Approximate values: calculated results with some random noise added.

With approximate r²SCAN, the activation energy of the diffusion coefficient for V(Au)-mediated Ag(Au) diffusion in fcc gold is 1.3 eV.
For the activation energy of the diffusion coefficient of vacancy-mediated vanadium diffusion on the Pt sublattice in fcc platinum (remark: In r2SCAN the guest polarises the host, so that the supercell has 14 Bohr magnetons at the lowest form, and 4 at the saddle), approximate r²SCAN yields about 1.8 eV.
Note on V(Al)-mediated Au(Al) diffusion in fcc aluminium: activation energy of the diffusion coefficient with approximate r²SCAN is 1.20 eV.
The activation energy of the diffusion coefficient that approximate r²SCAN assigns to Re migration by the vacancy mechanism in W (Im-3m, bcc, on W's site, paired with a vacancy of W) (remark: The final single points moved r2SCAN's barrier by +0.27 eV, so it depends on the k-points, or on which electronic state a run finds) is 5.3 eV.
If you need the activation energy of the diffusion coefficient for Zn migration by the vacancy mechanism in Ir (Fm-3m, fcc, on Ir's site, paired with a vacancy of Ir), approximate r²SCAN gives about 4.45 eV.
The approximate r²SCAN functional places the activation energy of the diffusion coefficient for Pd migration by the vacancy mechanism in Cu (Fm-3m, fcc, on Cu's site, paired with a vacancy of Cu) at about 2.25 eV.
With exchange and correlation described by approximate r²SCAN, the activation energy of the diffusion coefficient for V(Cu)-mediated Pd(Cu) diffusion in fcc copper is about 2.41 eV.
According to approximate r²SCAN, the activation energy of the diffusion coefficient for vacancy-mediated vanadium diffusion on the Cu sublattice in fcc copper equals 1.80 eV.
According to approximate r²SCAN, the activation energy of the diffusion coefficient for W migration by the vacancy mechanism in Ag (Fm-3m, fcc, on Ag's site, paired with a vacancy of Ag) (remark: The lowest form has the vacancy as far from the guest as the definition allows, so they may repel, and be kept together only by the definition) equals 2.4 eV.
